Ba2NiIr3O12 (space group C2/m)
functional: ML-r²SCAN+U
plasma frequency: 1.33 eV

C(0001) (P6₃/mmc)/ScAl₃N₄(010) (Cm) [wurtzite (11-20)] interface
functional: ML-r²SCAN+rVV10 with HSE06 band edges
remark: this method failed a lab check
electron barrier: 3.43 eV